At the ML-DFT (r2SCAN) level, a-SiO<sub>2</sub>/TaO_x/a-HfO<sub>2</sub> (remark: a learned potential made the glass; this method failed a lab check; the HfO2 is largely crystalline) shows a gate threshold voltage shift of -0.22 V.
According to ML-DFT (r2SCAN), amorphous SiO<sub>2</sub>/HfO<sub>2</sub> with a mixed-oxide dipole layer (50% Li, 50% Zr) (remark: a learned potential made the glass; this method failed a lab check; the HfO2 is largely crystalline) has a gate threshold voltage shift of -0.56 V.
According to an ML model of the study of a defect (r2SCAN, against HSE06's band edges), interstitial H in Cu2MgSnSe4 (space group I-4) (remark: further charges may be stable) has a defect formation energy (DFE) with E<sub>F</sub> at the center of the band gap, under defect-favoring growth conditions of 1.4 eV.
According to ML-DFT (r2SCAN), the (001) surface of Y8SbS4 (space group I4/m) has an E<sub>vac</sub> − E<sub>F</sub> of 3.2 eV.
According to ML-DFT (r2SCAN), Sm<sub>2</sub>Ni<sub>3</sub>Sn<sub>5</sub> (space group P2<sub>1</sub>) has a rigidity modulus of 45 GPa.
At the ML-r2SCAN+rVV10 with HSE06 band edges level, Tl vacancy in Tl3CeY2S6 (space group C2/m) (remark: further charges may be stable) shows a (0/1-) level relative to the valence band maximum of 0.5 eV.
According to ML-DFT (r2SCAN), the (100) surface of SrMg2N2 (space group C2/m) has an ionization potential (IP) of 2.2 eV.
At the ML-DFT (r2SCAN) level, O-doped Ni at 550 K shows a Gibbs energy of GB segregation of -1.3 eV.
At the ML-DFT (r2SCAN) level, ScAg on amorphous Al2O3 with 2 O/nm² between them (remark: a learned potential made the glass; this method failed a lab check) shows an eWF of 3.5 eV.
At the ML-hybrid DFT (HSE06) level, Al2B3H5Se2S3 (space group R3m) shows a predicted band gap E<sub>g</sub> of 3.9 eV.
According to ML-DFT (r2SCAN), Mg24HgZn7O32 (space group P-42m) has a r2SCAN electronic dielectric constant of 3.5.
At the ML-DFT (r2SCAN) level, TiW<sub>2</sub>Mn (space group Fm-3m) shows a bulk modulus B of 243 GPa.
At the ML-DFT (PBEsol) level, SiFeP (space group P-6m2) shows a bulk resistivity at room temperature of 24 micro-ohm cm.
According to ML-DFT (r2SCAN), LuBi<sub>2</sub>O<sub>4</sub>Br (space group P4/mmm) has a high-frequency dielectric constant ε<sub>∞</sub> of 5.4.
At the ML-r2SCAN+rVV10 level, the Sb–Nb antisite pair in NbSbS<sub>4</sub> (space group C2/m) (charge: 0) shows a defect formation energy E<sub>form</sub> of a closely spaced antisite pair of 0.5 eV.
According to ML-DFT (r2SCAN), Y<sub>3</sub>Mn<sub>3</sub>Ni<sub>2</sub>Ge<sub>6</sub>Pd (space group I-4m2) has a bulk modulus B of 105 GPa.
At the ML-hybrid DFT (HSE06) level, the point defect Zr<sub>La</sub> in La<sub>2</sub>SiO<sub>5</sub> (lanthanum oxyorthosilicate) (space group C2/c) (remark: further charges may be stable) shows a (0/1-) level relative to the valence band maximum of 6.1 eV.
At the ML-DFT (r2SCAN) level, amorphous Ge<sub>0.6</sub>Al<sub>0.4</sub>O<sub>1.158</sub>N<sub>0.428</sub> (remark: a learned potential made the glass) shows a ΔE<sub>form</sub> of -2.0 eV/atom.
At the ML-DFT (r2SCAN) level, Sr<sub>3</sub>Pt<sub>4</sub>Ga<sub>7</sub>(010) surface (space group C2/m) shows an E<sub>vac</sub> − E<sub>F</sub> of 3.5 eV.
According to ML-r2SCAN+rVV10 with HSE06 band edges, the point defect Vac<sub>Te</sub> in CdAl<sub>2</sub>Se<sub>2</sub>Te<sub>2</sub> (space group R-3m) (remark: further charges may be stable) has a (1+/0) level relative to the valence band maximum of 0.6 eV.
At the ML-DFT (r2SCAN) level, Hf<sub>2</sub>Ru<sub>3</sub>Pd<sub>3</sub> (space group Pmmm) shows a predicted band gap E<sub>g</sub> of 0.0 eV.
According to ML-r2SCAN+rVV10, K<sub>2</sub>Na<sub>3</sub>Sr<sub>10</sub>Sc<sub>5</sub>I<sub>40</sub> (space group Pm) has a valence-band hole effective mass of 4 m_e.
According to ML-r2SCAN+rVV10, the tetragonal GeO<sub>2</sub>(100)/Li<sub>2</sub>S(110) interface (remark: this method failed a lab check) has an interface separation energy of 0.8 J/m2.
At the ML-r2SCAN with HSE06 band edges level, Si(110) with a ScB<sub>2</sub> overlayer, with Pt segregation (remark: this method failed a lab check) shows a Schottky barrier to the conduction band of 0.6 eV.